Machine-learning estimates, not calculations

ML-HSE06 gives Fe on C moving with a neighbouring V_C carrying total charge -2 in SiC (4H) a migration barrier of 4.39 eV.

ML-r2SCAN predicts that palladium migration by the interstitial mechanism in ZnSe [F-43m] (zinc-blende, charge 0) has an activation energy for migration of 0.48 eV.

ML-predicted r2SCAN gives the In interstitial in the +3 charge state in ZnO (wurtzite) a migration enthalpy of 1.11 eV.

ML-estimated r2SCAN gives interstitial phosphorus diffusion in GaAs [F-43m] (zinc-blende, charge +3) an activation energy for migration of 1.21 eV.